Crystal	Symmetry	System	Method	Remark	Result
Ag$_8$Sb$_8$Te$_3$O$_{21}$	P$\bar{1}$	-	ML-r2SCANh	-	predicted band gap 2.27 eV
In$_2$TeSe$_4$	I4/m	Sb$_\text{Se}$ defect	an ML model of the study of a defect (r2SCAN+rVV10, against HSE06's band edges, with one trapped carrier's self-interaction removed)	further charges may be stable	defect's formation energy in mid-gap, under the growth that favours it 1.41 eV
cubic ScF$_3$ (100)/rhombohedral Ni$_3$Se$_2$ (10$\bar{1}$1) junction, fit 2	-	-	ML-r2SCAN+rVV10	this method failed a lab check	work of separation 0.40 J/m²
Rb$_3$Tl$_3$HgCl$_8$	R$\bar{3}$m	-	ML-r2SCAN+U+rVV10	-	mean electron effective mass 0.81 electron masses